Surrogate-model predictions

P63/mmc Hf(0001) on P63/mmc PtSb(10-10) | ML-estimated r2SCAN+rVV10 | ideal work of separation 3.3 J m-2